Estimates for ideal, clean interfaces

formula & theory & work per unit area to separate the interface into two free surfaces [J m-2] \\
\hline
P63/mmc Ti(10-10) on Pm-3m HfIr3(111) & surrogate r2SCAN+rVV10 & 5.4 \\
Ge (100) on top of CaZn$_2$P$_2$ (0001) & surrogate r2SCAN+rVV10 & 1 \\